{"formula": "Ag2SnSiSe4", "sg": "Fmm2", "case": "(110) surface, from the bulk band edges", "xc": "ML-HSE06 hybrid DFT", "ionization energy [eV]": 5.47}
{"formula": "YNi2InO7", "sg": "P4122", "case": "(210) surface, from the bulk band edges", "xc": "ML-r2SCAN+U", "ionization energy [eV]": 6.42}
{"formula": "CuZnNiF6", "sg": "C2/c", "case": "(010) surface, from the bulk band edges", "xc": "ML-r2SCAN+U", "ionization energy [eV]": 7.42}
{"formula": "(01-15) WLa6O12 surface", "sg": "R-3", "case": "from the bulk band edges", "xc": "ML-r2SCAN meta-GGA", "ionization energy [eV]": 5.59}
{"formula": "(001) VBa2N3 surface", "sg": "Cmce", "case": "from the bulk band edges", "xc": "ML-HSE06 hybrid DFT", "ionization energy [eV]": 4.03}
{"formula": "(10-14) Ba2NAt surface", "sg": "R-3m", "case": "from the bulk band edges", "xc": "ML-r2SCAN meta-GGA", "ionization energy [eV]": 3.01}
{"formula": "K4Cu3O2(BO3)", "sg": "P21/m", "case": "(10-1) surface, from the bulk band edges", "xc": "ML-r2SCAN+U", "ionization energy [eV]": 2.61}
{"formula": "InGaAs2", "sg": "I-4", "case": "(101) surface, from the bulk band edges", "xc": "ML-HSE06 hybrid DFT", "ionization energy [eV]": 5.06}
{"formula": "(-221) C8H12FNO4S surface", "sg": "P-1", "case": "from the bulk band edges", "xc": "ML-HSE06 hybrid DFT", "ionization energy [eV]": 6.89}
{"formula": "(10-10) CdOHCl surface", "sg": "P63mc", "case": "from the bulk band edges", "xc": "ML-r2SCAN+rVV10", "ionization energy [eV]": 7.82}
{"formula": "(010) ZrDy2S5 surface", "sg": "Pnma", "case": "from the bulk band edges", "xc": "ML-r2SCAN meta-GGA", "remark": "4f levels left out", "ionization energy [eV]": 6.12}
{"formula": "(010) GaCa2PN4 surface", "sg": "Fdd2", "case": "from the bulk band edges", "xc": "ML-HSE06 hybrid DFT", "ionization energy [eV]": 4.10}
{"formula": "(001) ordered Sn0.5Ge0.5S2 surface", "sg": "C2/m", "case": "from the bulk band edges", "xc": "ML-HSE06 hybrid DFT", "ionization energy [eV]": 6.94}
{"formula": "Sb2S3", "sg": "P21/c", "case": "(010) surface, from the bulk band edges", "xc": "ML-HSE06 hybrid DFT", "ionization energy [eV]": 6.07}
{"formula": "(120) ZnBaSb2O5 surface", "sg": "P-1", "case": "from the bulk band edges", "xc": "ML-HSE06 hybrid DFT", "ionization energy [eV]": 5.85}
{"formula": "CuIn5Te8", "sg": "P-42m", "case": "(211) surface, from the bulk band edges", "xc": "ML-r2SCAN+rVV10", "ionization energy [eV]": 5.27}
{"formula": "(102) VLiCs2O4 surface", "sg": "I-4", "case": "from the bulk band edges", "xc": "ML-HSE06 hybrid DFT", "ionization energy [eV]": 5.82}
{"formula": "(110) Fe4Y2Ba6O15 surface", "sg": "P2/c", "case": "from the bulk band edges", "xc": "ML-r2SCAN+U", "ionization energy [eV]": 4.14}
{"formula": "(11-1) CaNb2O21P6 surface", "sg": "C2/m", "case": "from the bulk band edges", "xc": "ML-r2SCAN meta-GGA", "ionization energy [eV]": 9.45}
{"formula": "(110) MnMgSrO3 surface", "sg": "Imm2", "case": "from the bulk band edges", "xc": "ML-HSE06 hybrid DFT", "ionization energy [eV]": 3.89}
{"formula": "(010) ZrAg3F7 surface", "sg": "Cm", "case": "from the bulk band edges", "xc": "ML-HSE06 hybrid DFT", "ionization energy [eV]": 7.73}
{"formula": "(11-20) Sr6MgSnB6O18 surface", "sg": "R-3", "case": "from the bulk band edges", "xc": "ML-r2SCAN meta-GGA", "ionization energy [eV]": 4.33}
{"formula": "(10-11) Gd4BaO7 surface", "sg": "P63/m", "case": "from the bulk band edges", "xc": "ML-HSE06 hybrid DFT", "ionization energy [eV]": 5.51}
{"formula": "(1-10) C9H14N2O2S2 surface", "sg": "P-1", "case": "from the bulk band edges", "xc": "ML-HSE06 hybrid DFT", "ionization energy [eV]": 5.89}
{"formula": "(101) TaZr2GaO8 surface", "sg": "P-1", "case": "from the bulk band edges", "xc": "ML-r2SCAN meta-GGA", "ionization energy [eV]": 7.42}
{"formula": "(110) GaAlLiPS2 surface", "sg": "Pnnm", "case": "from the bulk band edges", "xc": "ML-HSE06 hybrid DFT", "ionization energy [eV]": 6.28}
{"formula": "(001) NbScO4 surface", "sg": "I41/a", "case": "from the bulk band edges", "xc": "ML-r2SCAN meta-GGA", "ionization energy [eV]": 8.03}
{"formula": "(11-1) O8H8Br2CoN2S2 surface", "sg": "C2/c", "case": "from the bulk band edges", "xc": "ML-HSE06 hybrid DFT", "ionization energy [eV]": 7.26}
{"formula": "(001) Zr2N2S surface", "sg": "Immm", "case": "from the bulk band edges", "xc": "ML-HSE06 hybrid DFT", "ionization energy [eV]": 6.88}
{"formula": "Na3In3SnO8", "sg": "R-3m", "case": "(10-14) surface, from the bulk band edges", "xc": "ML-r2SCAN meta-GGA", "ionization energy [eV]": 5.93}
{"formula": "CaGaBO4", "sg": "C2/c", "case": "(11-2) surface, from the bulk band edges", "xc": "ML-r2SCAN meta-GGA", "ionization energy [eV]": 6.87}
{"formula": "(100) InMg2CuTe4 surface", "sg": "I-4", "case": "from the bulk band edges", "xc": "ML-HSE06 hybrid DFT", "ionization energy [eV]": 6.01}